Y2Si2Te7 (space group Fd-3m), at 300 K by ML-r²SCAN => median free path ℓ of the phonons that carry heat 24.2 nm